Machine-learning estimates, not calculations

formula	theory	remark	work of separation [J/m²]
delafossite PtCoO2(0001) on rhombohedral Sb2Te2Se(0001)	estimated r²SCAN+rVV10	this method failed a lab check: work of separation	2.59
Fm-3m ErAs(100) on R-3 Pd20Te7(01-12)	estimated r²SCAN+rVV10	-	1.72
Fm-3m K2Se(110) on R-3m Sr3V2O8(01-12)	estimated r²SCAN+rVV10	-	0.93
monoclinic CoGe(001) on hexagonal Ta3AlC2(0001)	estimated r²SCAN+rVV10	-	4.41
rutile RuO2(110) on hexagonal PtSb(10-10)	estimated r²SCAN+rVV10	-	1.09
orthorhombic PtSi(101) on L21 Co2MnAl(111)	estimated r²SCAN+rVV10	-	3.92
Fm-3m DyH2(110) on I41/amd HfSiO4(101)	estimated r²SCAN+rVV10	this method failed a lab check: work of separation	1.91
MAX-phase Ti2GaN(0001) on rhombohedral RbErS2(0001)	estimated r²SCAN+rVV10	this method failed a lab check: work of separation	0.39
cubic FeSi(100) on orthorhombic YF3(010)	estimated r²SCAN+rVV10	-	0.7
Pm-3m YB6(111) on R-3m La2GeI2(0001)	estimated r²SCAN+rVV10	this method failed a lab check: work of separation	0.34
P6/mmm AlB2(0001) on P63/mmc Na3As(10-10)	estimated r²SCAN+rVV10	this method failed a lab check: work of separation	0.8
cubic NaCl(100) on double perovskite Ca3WO6(001)	estimated r²SCAN+rVV10	-	0.99
hexagonal NbB2(0001) on monoclinic YTaO4(001)	estimated r²SCAN+rVV10	this method failed a lab check: work of separation	2.36
monoclinic NbAs2(20-1) on orthorhombic AgCuS(100)	estimated r²SCAN+rVV10	this method failed a lab check: work of separation	0.96
hexagonal Ru(10-10) on α-Pa(101)	estimated r²SCAN+rVV10	-	5.91
trigonal Mg4Ta2O9(0001) on trigonal Se(10-10)	estimated r²SCAN+rVV10	-	0.6
I-4 Zr3Te(100) on P42/mnm RuO2(101)	estimated r²SCAN+rVV10	-	4.44
tetragonal Sn(100) on tetragonal CdSiAs2(101)	estimated r²SCAN+rVV10	this method failed a lab check: work of separation	0.49
orthorhombic ScGe2(010) on orthorhombic Fe3Al2Si4(010)	estimated r²SCAN+rVV10	-	2.98
B2 YAg(110) on tetragonal Ta5Si3(110)	estimated r²SCAN+rVV10	-	3.06
Pnma Ca2Ge(001) on Fm-3m KI(100)	estimated r²SCAN+rVV10	-	0.37
P6/mmm YB2(11-20) on Pm-3m TiIr3(111)	estimated r²SCAN+rVV10	-	3.63
cubic LaCd(111) on hexagonal ZrNi3(0001)	estimated r²SCAN+rVV10	-	3.27
I41md NbAs(101) on P63/mmc Be(10-11)	estimated r²SCAN+rVV10	-	2.79